crystal; space group; functional; elastic stiffness C11 [GPa]
triclinic C2Na16Np4O18P2U2; P-1; ML-r²SCAN+rVV10; 114